ordered BeTe0.5S0.5 [#115] was studied in ML-r²SCAN, where its Debye temperature of the mean phonon frequency equals 634 K. Li4In4Cu4Te9Se3 [Cmcm] was studied in ML-r2SCAN+rVV10, where its electron mass (along c) equals 0.95 m_e. NiSr2 [#62] was studied in ML-r²SCAN, where its permittivity at 633 nm (ε2) equals 12.6. alpha-LaSc3B4O12 (temperature: 300 K) was studied in ML-r²SCAN, where its lattice thermal conductivity (c) equals 2.82 W/(m K). Within ML-HSEsol, of the electrons alone, at long wavelengths, Nb4AgRbP2O20 [#1] is found to have a refractive index of 1.95. Within ML-r²SCAN, InLa5Ge2 [#140] is found to have a cohesive energy of 4.46 eV/atom. YSc3B4O12 [#15] was studied in ML-r²SCAN, where its r2SCAN gap without the coupling equals 4.88 eV. Within ML-r²SCAN, Y3Si3RhPtAu [#174] is found to have an interband ε2 (3 eV) of 12.8. Ba6Co2P [C2/m] was studied in ML-r2SCAN+rVV10, where its volume equals 43.2 Å³/atom. AgSbBr4 [#15] was studied in ML-r2SCAN+rVV10 shifted to the HSE06 gap, where its refractive index at 589 nm equals 2.45. SiCu2In2 [#55] was studied in ML-r²SCAN, where its elastic constant (C11) equals 128 GPa. Nb21ScTe7I22Br29 [#2] was studied in ML-DD-r2SCANH with spin-orbit coupling, where its excess of the least direct gap over the band gap by DD-r2SCANH equals 0.013 eV.